Neural-network predictions for possibly hypothetical materials.

1. junction between BaSn0.5Ge0.5O3 and LaScO3, (001) orientation, at the in-plane lattice constant of PbHfO3: an ML model of a dielectric-dependent hybrid + SOC (remark: this method failed a lab check) CBO (LaScO3 relative to BaSn0.5Ge0.5O3) 3.9 eV
2. junction between β-Al1.25In0.25Ga0.5O3 and β-Al0.5In0.25Ga1.25O3, (010) orientation, at the in-plane lattice constant of β-Al0.25Ga1.75O3: an ML model of a dielectric-dependent hybrid + SOC (remark: this method failed a lab check) CBO (β-Al0.5In0.25Ga1.25O3 relative to β-Al1.25In0.25Ga0.5O3) -0.5 eV
3. junction between YSc0.75In0.25O3 and YSc0.25In0.75O3, (001) orientation, at the in-plane lattice constant of KSbO3: an ML model of a dielectric-dependent hybrid + SOC (remark: this method failed a lab check) CBO (YSc0.25In0.75O3 relative to YSc0.75In0.25O3) -1.0 eV
4. K0.5Na0.5Nb0.5Sb0.5O3/KTaO3 on BiScO3(001): an ML model of a dielectric-dependent hybrid + SOC (remark: this method failed a lab check) CBO (KTaO3 relative to K0.5Na0.5Nb0.5Sb0.5O3) -0.5 eV